A machine-learned model estimated all of the following values to approximate the stated functional; they are not calculations or measurements. Some random noise has been added.

The segregation energy per dopant atom obtained with surrogate r2SCAN for interstitial Cl at the interface of Si(001) with an overlayer of Mo (remark: an idealized interface) is about -3.0 eV.
Note that the surrogate HSE06 binding energy (separated minus paired, all defects neutral) for the 1NN complex of one C atom in place of a host Mo atom with a single Cl adatom in monolayer MoTe2 is 0.98 eV.
In this work, the defect-pair binding energy for a complex of one Na atom in an interstitial position and one Ta atom in place of a host La atom at nearest-neighbour separation in hexagonal La2O3 (remark: all defects neutral) at the surrogate HSE06 level is about 0.8 eV.
Based on surrogate r2SCAN, the relaxed work of separation (impurity left on the energetically preferred surface) for an overlayer of Ta(110) on bixbyite-type In2O3(110) with B at 1/3 monolayer coverage at the buried interface (remark: not checked against measurements) is estimated at about 2.68 J/m2.
In surrogate r2SCAN, the segregation energy (final minus initial energy as the dopant leaves the semiconductor interior for the best interface site) associated with vanadium at an interstitial site at the interface of Si(111) with an overlayer of PdH (remark: an idealized interface) is -2.48 eV.
According to surrogate HSE06, the pairing energy (isolated neutral defects minus neutral pair, positive if bound) for an interstitial Fe atom directly beside O substituting for N in AlN equals 1.04 eV.
Our surrogate HSE06 estimate of the pair binding energy (neutral charge states, negative if unbound) for the first-neighbour pair formed by B substituting for Zn and a single Nb interstitial in wurtzite ZnO is 2.1 eV.
For a system consisting of a complex of a single Fe atom replacing Zn and Pd substituting for Zn at nearest-neighbour separation in zinc-blende ZnSe, the surrogate HSE06 binding energy (drop in energy from two distant neutral defects to one neutral pair) is 1.34 eV.
The segregation energy (energy change on moving the dopant from inside the semiconductor to its most stable interface site) that surrogate r2SCAN assigns to Bi at a site normally held by Si at the interface of PtIn2 on Si(111) (remark: an idealized interface) is about -1.10 eV.
Question: For Cd(0001)/B-ended aluminium diboride-type NbB2(0001) with Cl at 1 monolayer coverage between film and substrate (remark: this method has passed no lab check, and failed one on pairs that react), what is the separation energy per unit area (after relaxation, impurity kept on the side that minimizes the energy) in surrogate r2SCAN+rVV10? Answer: 0.35 J/m2.
